Estimates from a network trained on simulations for materials that may not exist

[ML-r²SCAN+U] Ba4MnSnO8 (P4/mmm): longitudinal wave velocity = 5.33 km/s
[an ML model of an independent-particle absorption spectrum (r²SCAN, shifted to HSE06's gap)] NbW5ReS22 (P1): optical birefringence at 589 nm = 0.48
[ML-r²SCAN shifted to the HSE06 gap] sodium oxide (Pn-3m, no. 224): maximum theoretical PV efficiency for a 0.5-micrometer-thick absorber (direct absorption only) = 2.4 %
[ML-DFT (r2SCAN)] holmium silver gallium germanide HoAg2GaGe (I4mm, no. 107): reflectivity (650 nm) = 52.0 %
[ML-DFT (r2SCAN)] Ba-Rh-Ni compound BaRhNi3 (I4mm, no. 107): lattice vibrational free energy at 298 K = -32 meV atom⁻¹
[ML-DFT (r2SCAN)] ordered CuTe0.5S0.5 (P6_3/mmc, no. 194): V/N = 19.9 Å3/atom
[ML-DFT (r2SCAN)] TaPd5Zn4 (P4/mmm) (remark: probably metallic, and in good metals electrons carry most of the heat): minimum phonon thermal conductivity = 0.92 W m⁻¹ K⁻¹
[ML-DFT (r2SCAN)] Au2(CN2)3 (R-3c): birefringence = 0.841